Learned estimates of DFT results for materials that may not exist (not calculations):

Task: estimate the ML-DFT-r2SCAN result for Co4Ni3Te18Pd3Ru2 [R3].
Answer: imaginary dielectric function ε2 (interband only) at 0.5 eV 50

Task: estimate the ML-r²SCAN with HSE06 band edges result for ScAl3 on CdS(10-10) (remark: this method failed a lab check).
Answer: EF − Ev at the interface 2.16 eV

Task: estimate the ML-r²SCAN+U+rVV10 result for VCo3Ni8F32 [R3].
Answer: average sound speed v_avg 3.18 km s⁻¹

Task: estimate the ML-DFT-r2SCAN result for BaNiGa4 [Pmma].
Answer: luminous transmittance of a 10 nm thick film 20.4 %